Estimates, from a fitted model

For the model, Ti₀.₈₅V₀.₁₅ gets an ML-estimated elastic constant C11 of 167 GPa. For the model, LiCl0.94O0.06 gets an ML-estimated band gap of 8.64 eV. For the model, OSi₂ gets an ML-estimated characteristic Debye temperature of 524 kelvins.